andalusite-structured Al2SiO5(001)/Au(001) interface / ML-r²SCAN+rVV10 with HSE06 band edges / electron barrier height: 4.1 eV